- RuTi7Si8O28 (space group P1): ML-DFT (r2SCAN) directionally averaged lattice thermal conductivity κl at 300 K for a monoisotopic composition (Peierls–Boltzmann equation, r2SCAN) 6.6 W/(m·K)
- Ce3CdScS7 (space group P63), at 300 K: ML-DFT (r2SCAN) isotopically pure lattice thermal conductivity 1.34 W/(m·K)
- Mg2CrV3O8 (space group R-3), at 300 K: ML-r2SCAN+U isotopically pure lattice thermal conductivity 30.5 W/(m·K)
- Mn3PbBr8 (space group Cc), at T = 300 K: ML-r2SCAN+U+rVV10 isotopically pure lattice thermal conductivity 0.63 W/(m·K)
- PbSn2Ag6Be3S12 (space group Pmn21): ML-r2SCAN+rVV10 directionally averaged lattice thermal conductivity κl at 300 K for a monoisotopic composition (Peierls–Boltzmann equation, r2SCAN) 0.67 W/(m·K)
- AlZnSbTe (space group P3m1), at T = 300 K: ML-r2SCAN+rVV10 isotopically pure lattice thermal conductivity 16.2 W/(m·K)
- HfAgTlS3 (space group I41/amd): ML-r2SCAN+rVV10 directionally averaged lattice thermal conductivity κl at 300 K for a monoisotopic composition (Peierls–Boltzmann equation, r2SCAN) 0.83 W/(m·K)
- MgAl2Ge2O8 (space group P-1): ML-DFT (r2SCAN) directionally averaged lattice thermal conductivity κl at 300 K for a monoisotopic composition (Peierls–Boltzmann equation, r2SCAN) 9.7 W/(m·K)
- GaSr3Na3P4 (space group P63mc), at T = 300 K: ML-DFT (r2SCAN) isotopically pure lattice thermal conductivity 1.52 W/(m·K)
- HfSnSe4 (space group P-3m1), temperature: 300: ML-r2SCAN+rVV10 directionally averaged lattice thermal conductivity κl at 300 K for a monoisotopic composition (Peierls–Boltzmann equation, r2SCAN) 6.4 W/(m·K)
- NiMoO4 (space group C2/c), at 300 K: ML-DFT (r2SCAN) isotopically pure lattice thermal conductivity 5.9 W/(m·K)
- HfAlLaCaO6 (space group P21), temperature: 300: ML-DFT (r2SCAN) directionally averaged lattice thermal conductivity κl at 300 K for a monoisotopic composition (Peierls–Boltzmann equation, r2SCAN) 4.5 W/(m·K)
- Ta4Sr5O15 (space group P-3c1), at T = 300 K: ML-DFT (r2SCAN) isotopically pure lattice thermal conductivity 2.65 W/(m·K)
- SrLa4ON4 (space group I4/mmm), temperature: 300: ML-DFT (r2SCAN) directionally averaged lattice thermal conductivity κl at 300 K for a monoisotopic composition (Peierls–Boltzmann equation, r2SCAN) 3.3 W/(m·K)
- In3LaAs4 (space group Cm): ML-DFT (r2SCAN) directionally averaged lattice thermal conductivity κl at 300 K for a monoisotopic composition (Peierls–Boltzmann equation, r2SCAN) 3.4 W/(m·K)
- NiCrO5P (space group C2/c), at T = 300 K: ML-r2SCAN+U isotopically pure lattice thermal conductivity 13.1 W/(m·K)
- ordered Mg0.5Zn0.5Te (space group Pnnm): ML-DFT (r2SCAN) directionally averaged lattice thermal conductivity κl at 300 K for a monoisotopic composition (Peierls–Boltzmann equation, r2SCAN) 3.20 W/(m·K)
- indium phosphite (space group P63/m), at T = 300 K: ML-DFT (r2SCAN) isotopically pure lattice thermal conductivity 1.23 W/(m·K)
- IrLiS2N2 (space group P-1): ML-DFT (r2SCAN) directionally averaged lattice thermal conductivity κl at 300 K for a monoisotopic composition (Peierls–Boltzmann equation, r2SCAN) 5.8 W/(m·K)
- MgPO4 (space group Pnma), at T = 300 K: ML-r2SCAN+U isotopically pure lattice thermal conductivity 5.0 W/(m·K)
- Rh3VLa3SrO11 (space group P-6), at T = 300 K: ML-DFT (r2SCAN) isotopically pure lattice thermal conductivity 3.4 W/(m·K)
- La5Sc3O12 (space group I212121), at 300 K: ML-DFT (r2SCAN) isotopically pure lattice thermal conductivity 3.9 W/(m·K)
- terbium vanadate (space group I41/amd), at T = 300 K: ML-DFT (r2SCAN) isotopically pure lattice thermal conductivity 8.7 W/(m·K)
- Li12CrFe2Cu2ReO18 (space group C2/c), at 300 K: ML-r2SCAN+U isotopically pure lattice thermal conductivity 3.9 W/(m·K)
- Ca2Sr2RaO9 (space group Cmcm), at T = 300 K: ML-r2SCAN+U isotopically pure lattice thermal conductivity 2.62 W/(m·K)
- Bi2AgSr2LiS6 (space group P21/c), temperature: 300: ML-DFT (r2SCAN) directionally averaged lattice thermal conductivity κl at 300 K for a monoisotopic composition (Peierls–Boltzmann equation, r2SCAN) 0.76 W/(m·K)
- Al4Y3LaAs2N6 (space group I41/acd), at T = 300 K: ML-DFT (r2SCAN) isotopically pure lattice thermal conductivity 3.3 W/(m·K)
- Zn2Ca3O5 (space group P21/m), at T = 300 K: ML-DFT (r2SCAN) isotopically pure lattice thermal conductivity 4.3 W/(m·K)
- SrMgPF (space group P4/nmm), at 300 K: ML-DFT (r2SCAN) isotopically pure lattice thermal conductivity 6.0 W/(m·K)
- MnCeBr6 (space group P-31m), at T = 300 K: ML-r2SCAN+U+rVV10 isotopically pure lattice thermal conductivity 1.01 W/(m·K)
- K4ZnP2 (space group R-3m), at 300 K: ML-r2SCAN+rVV10 isotopically pure lattice thermal conductivity 1.74 W/(m·K)
- maricite sodium iron phosphate, at T = 300 K: ML-r2SCAN+U isotopically pure lattice thermal conductivity 2.80 W/(m·K)